a-Sb–Te–Se (48 at.% Sb, 38 at.% Te and 14 at.% Se) by ML-DFT-r2SCAN (remark: a learned potential made the glass) => low-frequency dielectric constant 41.8